Q: What does ML-r2SCAN+rVV10 with HSE06 band edges give for Pt(001) bonded to Ca-terminated CaZrO₃(010)?
A: The n-type barrier height is 2.54 eV.

Q: What does ML-r2SCAN+rVV10 with HSE06 band edges give for Zn(0001) bonded to Zr-terminated CaZrO₃(010)?
A: The n-type barrier height is 2.07 eV.

Q: What does ML-r2SCAN+rVV10 with HSE06 band edges give for Ir(111) bonded to ZrO2-terminated BaZrO₃(001)?
A: The n-type barrier height is 2.27 eV.

Task: estimate the ML-r2SCAN+rVV10 with HSE06 band edges result for Pd(001) bonded to Ta₃N₅(110).
Answer: n-type barrier height 0.82 eV